These notes report only estimates from a machine-learned model of what the named methods would give, not calculations or measurements. Some random noise has been added.

Based on ML-predicted r2SCAN, the solute segregation energy (energy with the dopant at its preferred interface site less that with it in the semiconductor) for the W interstitial placed at the Ta2Si (CuAl2 type)-on-Si(001) interface (remark: an idealized interface) is estimated at about -2.7 eV.
Modelling the S_i defect at the interface of Si(111) with an overlayer of Cu (remark: an idealized interface) with ML-predicted r2SCAN, one finds that the interfacial segregation energy (energy at the preferred interface site, taking the semiconductor interior as zero) is about -1.2 eV.
The segregation energy (minimum dopant energy over interface sites minus its energy within the semiconductor) for an interface between V5Si3 and SiGe(001) containing interstitial Mn (remark: an idealized interface), according to ML-predicted r2SCAN, is about -3.1 eV.
The ML-predicted r2SCAN number for the bulk-to-interface transfer energy (dopant energy at the best interface site minus that in the semiconductor) of Sb substituting for Si sitting between the Mo3Si film and the Si(111) surface (remark: an idealized interface) is -0.6 eV.
System: an interstitial B atom placed at the amorphous Sc0.6La0.4O1.5-on-Si(001) interface (remark: an idealized interface; a learned potential made the glass); functional: ML-predicted r2SCAN; interfacial segregation energy (energy at the preferred interface site, taking the semiconductor interior as zero): -3.5 eV.
Note that the ML-predicted r2SCAN minimum segregation energy (interface minus semiconductor interior, at the most favourable site) for the Ta interstitial at the junction of LaRh2 (relaxed from COD 1539384) and Ge(110) (remark: an idealized interface) is -2.75 eV.
As for substitutional Sn on the Ge site in the interfacial region of Rh2Ge (Co2Si type)/Ge(111) (remark: an idealized interface), the segregation energy (negative when the best interface site is more stable than a site inside the semiconductor) with ML-predicted r2SCAN comes out at -0.3 eV.
The value we adopt for the ML-predicted r2SCAN interface segregation energy (lowest-energy interface site minus semiconductor bulk site) of a single Pd interstitial at an interface site in the IrGe (MnP type)/Ge(110) stack (remark: an idealized interface) is about -1.2 eV.
